A fitted model's guesses for known or invented materials (not first-principles results).

MgHfV<sub>2</sub>O<sub>8</sub> in C2/m was studied in ML-r²SCAN shifted to the HSE06 gap, where its zero-frequency electronic birefringence Δn(0) equals 0.112.